These calculated values have been blurred a little, so none is exact

{"compound": "silicon", "system": "B_Si-V_Si pair", "method": "approximate HSE06", "remark": "the host may rearrange around v_Si(-2)", "Fermi-level-dependent binding energy at the conduction band's bottom [eV]": -0.29}
{"compound": "cubic Y2O3", "space_group": "Ia-3", "system": "complex of Ca replacing an Y atom and a vacant O site", "method": "approximate HSE06", "stabilization energy of the pair in Ca_Y(-1) + v_O(0) → Ca_Y–v_O(-1) [eV]": -0.11}